- C₁₃H₁₁NTeS [P2₁, #4]: ML-HSE predicted energy gap 3.09 eV
- TcSi₂₃O₄₈ [P1, #1]: ML-DD-RSH-CAM with spin-orbit coupling predicted energy gap 5.84 eV
- Rh5ZnIn4 [P4/mmm]: ML-HSE predicted energy gap 0.00 eV
- In₂Te₂O [C2/c, #15]: ML-HSE predicted energy gap 1.31 eV